Output of a DFT surrogate for materials that may not exist.

KMgGdCl₆ in No. 149
functional: ML-r2SCAN+rVV10
estimated energy gap: 4.2 eV

Si0.03125Ge0.96875/Si0.25Ge0.75 on Si0.75Ge0.25(001)
functional: ML-HSE06 with spin–orbit coupling
remark: this method failed a lab check
band offset CBM(Si₀.₂₅Ge₀.₇₅) − CBM(Si₀.₀₃₁₂₅Ge₀.₉₆₈₇₅): -0.1 eV

SrCa₂S₃ in No. 71, Br(S) center
functional: ML-HSE06 hybrid DFT
remark: further charges may be stable
charge-state transition level (0/+) referenced to the VBM: 3.4 eV

H9C7SN4 in P21/c
functional: ML-HSE06 hybrid DFT
estimated energy gap: 3.6 eV

GaSb(110) contacted by PtGe
functional: ML-r2SCAN meta-GGA
interfacial energy: 0.4 J m⁻²

K₂Na₂Ta₃WN₁₂ in No. 160
functional: ML-r2SCAN meta-GGA
intrinsic resistivity at 300 K: 98 μΩ·cm

indium-arsenic-selenium glass (86 at.% In, 7 at.% As and 7 at.% Se)
functional: ML-r2SCAN+rVV10
remark: a learned potential made the glass
modulus of elasticity: 40 GPa

Na₄WSe₄S in No. 2, S(Se) center
functional: ML-r2SCAN with HSE06 band edges
remark: further charges may be stable
charge-state transition level (0/+) referenced to the VBM: 0.1 eV

Sc₂AgCuSi₂ (011) surface in No. 59
functional: ML-r2SCAN meta-GGA
E_vac − E_F: 3.6 eV

Fe₅Rh₂ in No. 15
functional: ML-r2SCAN meta-GGA
bulk modulus: 189 GPa

Cu₂HgGeS₄ in No. 121
functional: ML-HSEsol
low-frequency dielectric constant: 13

LaAlTeO₆ (112̄2) surface in No. 149, from the bulk band edges
functional: ML-r2SCAN meta-GGA
ionization energy: 7.4 eV